Ca5(TaO4)3F (P63/m), Ca migration by the interstitial mechanism, charge: 2, path: the easiest
functional: ML-r²SCAN on a learned potential's paths
activation barrier for hopping: 1.00 eV

Ga$_{8}$As$_{7}$P (F$\bar{4}$3m), vacancy-mediated Ga self-diffusion, ion charge: 3, path: the easiest
functional: ML-r²SCAN+rVV10 on a learned potential's paths
activation barrier for hopping: 2.07 eV

Y$_{4}$Al$_{4}$O$_{11}$ (P1)
functional: ML-HSE
estimated E$_{gap}$: 2.84 eV

amorphous Pd39Mg23Ta21Si17 oxide
functional: an ML model of a learned potential
mass density (ρ): 4.52 g/cm³

amorphous Al64Cu36 oxynitride with 49% N
functional: ML-r²SCAN
remark: a learned potential made the glass
total dielectric constant (electronic + ionic): 11.2

LiNbWO6 (P-421m), (210) surface, from the bulk band edges
functional: ML-r²SCAN
ionization potential: 7.79 eV

PdCoO$_{2}$ contact to BAs(001)
functional: ML-r²SCAN
interface energy: -2.28 J m⁻²

magnesium scandium sulfide (Imma), (011) surface
functional: ML-r²SCAN
ionization potential: 5.56 eV